Q: What does ML-r2SCAN give for ScNiAu (C2/m)?
A: The resistivity times mean free path is 14.0 ×10⁻¹⁶ Ω m².

Task: estimate the ML-r2SCAN result for tetragonal Pt-Al-Sc compound PtAlSc4 (P4/mmm).
Answer: resistivity times mean free path 20.0 ×10⁻¹⁶ Ω m²

Q: What does ML-r2SCAN give for tetragonal Ti2NiIrCo2Al2 (P-4m2)?
A: The resistivity times mean free path is 19.7 ×10⁻¹⁶ Ω m².

Q: What does ML-r2SCAN give for Mn3Zn3Fe6Re2C5 (P21/m)?
A: The resistivity times mean free path is 30.1 ×10⁻¹⁶ Ω m².

Q: What does ML-r2SCAN give for monoclinic Ta2BSb (C2/m)?
A: The resistivity times mean free path is 23.7 ×10⁻¹⁶ Ω m².

Task: estimate the ML-r2SCAN result for rhombohedral Y-Zn-Cu compound Y3Zn2Cu7 (R-3m).
Answer: resistivity times mean free path 13.0 ×10⁻¹⁶ Ω m²

Q: What does ML-r2SCAN give for tetragonal Ti4HAl5 (P4/mmm)?
A: The resistivity times mean free path is 13.6 ×10⁻¹⁶ Ω m².

Task: estimate the ML-r2SCAN result for orthorhombic Y3VSi9Ni3Ge2Pd3 (Cmmm).
Answer: resistivity times mean free path 26.5 ×10⁻¹⁶ Ω m²

Task: estimate the ML-r2SCAN result for SrPt2SnSb (P21/m).
Answer: resistivity times mean free path 16.9 ×10⁻¹⁶ Ω m²

Task: estimate the ML-r2SCAN result for hexagonal Pu5Al5P (plutonium aluminum phosphide) (P-6m2).
Answer: resistivity times mean free path 41.9 ×10⁻¹⁶ Ω m²

Task: estimate the ML-r2SCAN result for monoclinic Li-Ca-Sn-Au compound LiCa15Sn8Au7 (C2/c).
Answer: resistivity times mean free path 60.6 ×10⁻¹⁶ Ω m²

Q: What does ML-r2SCAN give for Ca2Pt4CuSn3 (P-4m2)?
A: The resistivity times mean free path is 15.3 ×10⁻¹⁶ Ω m².

Task: estimate the ML-r2SCAN result for orthorhombic Ca6Si2Sb (Immm).
Answer: resistivity times mean free path 73 ×10⁻¹⁶ Ω m²

Q: What does ML-r2SCAN give for tetragonal Sr2Ru3PdGe4 (strontium ruthenium palladium germanide) (P-4m2)?
A: The resistivity times mean free path is 21.7 ×10⁻¹⁶ Ω m².

Task: estimate the ML-r2SCAN result for monoclinic Mg-Pt-Mn compound Mg4PtMn (C2/c).
Answer: resistivity times mean free path 23.8 ×10⁻¹⁶ Ω m²

Task: estimate the ML-r2SCAN result for PtPdBi (P4/nmm).
Answer: resistivity times mean free path 11.5 ×10⁻¹⁶ Ω m²

Q: What does ML-r2SCAN give for cubic Mg-Cu-Au compound Mg12Cu6Au (Im-3)?
A: The resistivity times mean free path is 16.3 ×10⁻¹⁶ Ω m².

Q: What does ML-r2SCAN give for Hf6P2N (C2/m)?
A: The resistivity times mean free path is 19.4 ×10⁻¹⁶ Ω m².

Task: estimate the ML-r2SCAN result for cubic Nb4ON3 (Pm-3m).
Answer: resistivity times mean free path 5.79 ×10⁻¹⁶ Ω m²

Task: estimate the ML-r2SCAN result for tetragonal Mg-Al-Co-Rh compound MgAlCo2Rh4 (P4_2nm).
Answer: resistivity times mean free path 16.2 ×10⁻¹⁶ Ω m²

Q: What does ML-r2SCAN give for monoclinic Cu-Au-Ga compound CuAu8Ga2 (C2/m)?
A: The resistivity times mean free path is 13.6 ×10⁻¹⁶ Ω m².

Task: estimate the ML-r2SCAN result for tetragonal YSc3Zn6P2Au7 (I4mm).
Answer: resistivity times mean free path 18.1 ×10⁻¹⁶ Ω m²

Task: estimate the ML-r2SCAN result for rhombohedral Y2Cu3As4 (yttrium copper arsenide) (R-3m).
Answer: resistivity times mean free path 24.1 ×10⁻¹⁶ Ω m²

Q: What does ML-r2SCAN give for orthorhombic FeMnB3 (iron manganese boride) (Cmcm)?
A: The resistivity times mean free path is 19.9 ×10⁻¹⁶ Ω m².